Estimates, from a fitted model

Columns: ML-estimated high-frequency dielectric constant; ML-estimated fundamental gap [eV]; ML-estimated bulk modulus B [GPa]; ML-estimated thermal conductivity κ [W/(m K)]; ML-estimated volume per atom [Å³]
CdI₃K: 4.11 3.09 16 0.404 38.1
Nd₂PtPbO₆: 5.7 2.01 150 1.59 14.20
Al₀.₁₂Ga₀.₃₈In₀.₅P₀.₉₈As₀.₀₂: 8.9 2.02 77 7.7 22.8
Pb₅SeI₂Br₆: 6.7 2.45 21 0.301 32.8
PrSCl: 5.3 2.94 66 1.56 23.9
Al0.64In0.026C0.104Ga0.23N: 4.27 4.63 180 6.9 11.04
Cd₀.₈₄Ni₀.₁₆S: 6.0 2.01 65 2.04 22.5
Fe₀.₃₃VSe₀.₆₈S₁.₃₂: 14.4 0.56 69 2.88 17.03
FePS₂.₁Se₀.₉ (R3̄): 7.3 1.48 34 4.57 20.4
LiNbSnO5: 4.23 3.85 120 3.26 11.93
MgGeP₂: 8.2 2.08 71 21.5 21.9
Gd0.2Bi1.8O3: 6.0 3.06 71 1.04 16.22
LiN: 5.5 1.99 47 26.5 9.28
Ge(Fe₃O₅)₄ (I23): 5.9 2.31 190 6.4 10.41
La₀.₉₈Y₀.₀₂MnAsO: 8.0 1.04 71 4.86 19.16
PbZr₀.₂₂Ti₀.₇₈O₃: 5.8 3.77 77 1.61 13.17
K₂Mg₃F₈: 1.83 10.89 62 4.10 13.32
H8MoO4N2: 2.81 3.99 19 1.86 9.41
EuCd₂N₂: 10.4 1.05 100 6.6 16.12
LaNdTe₃: 10.8 0.86 52 0.98 32.8
Na₂HfO₃: 3.27 5.79 90 4.14 12.51
InTbTeSe₂: 7.4 1.45 33 0.93 29.8
ReBr3: 5.1 1.75 11 1.24 29.8
Si5I5S (P21/c): 5.7 2.04 13 1.22 33.2
KCd₃Br₇: 3.48 3.88 17 0.53 30.5
RuAl₃: 16.3 0.52 130 9.8 15.44
LaMgTaMoO₈: 4.29 3.36 110 1.93 12.78
Zn₂Si: 15.8 0.90 77 8.5 17.36
Pr2Ti2O7: 5.0 3.42 170 1.76 12.41
SrBi18O27: 6.0 3.02 60 1.06 16.58
VGa₃F₁₄: 2.18 4.41 35 2.63 12.35
ClZn₃ (I4̄): 6.0 2.45 41 10.4 19.56